cubic K<sub>2</sub>Sn<sub>2</sub>Se<sub>3</sub> (I2<sub>1</sub>3), (100) facet
functional: ML-r²SCAN+rVV10
surface energy: 0.31 J m-2